Task: estimate the ML-HSE06 result for Na$_{3}$YSi$_{2}$O$_{7}$ (P6$_{3}$/mmc).
Answer: electronic zero-frequency reflectivity R(0) 0.0478

Q: What does ML-r²SCAN and r²SCAN+rVV10 give for Sr$_{4}$AsNTe (Cmcm)?
A: The electronic zero-frequency reflectivity R(0) is 0.198.

Task: estimate the ML-HSE06 result for V4O7F5 (P1).
Answer: electronic zero-frequency reflectivity R(0) 0.110

Task: estimate the ML-r²SCAN+rVV10 and HSE06 result for C2H7ScO8S (P-1).
Answer: electronic zero-frequency reflectivity R(0) 0.0512

Task: estimate the ML-r²SCAN and HSE06 result for Mg$_{6}$Ir$_{2}$WAu$_{2}$O$_{17}$ (C2/m).
Answer: electronic zero-frequency reflectivity R(0) 0.176

Q: What does ML-HSE06 give for Si$_{2}$H$_{6}$Se (P4$_{3}$2$_{1}$2)?
A: The electronic zero-frequency reflectivity R(0) is 0.078.

Task: estimate the ML-r2SCAN result for NaRa2IO6 (Fm-3m).
Answer: electronic zero-frequency reflectivity R(0) 0.089

Task: estimate the ML-r²SCAN+U and HSE06 result for NaGaO$_{3}$ (R3c).
Answer: electronic zero-frequency reflectivity R(0) 0.079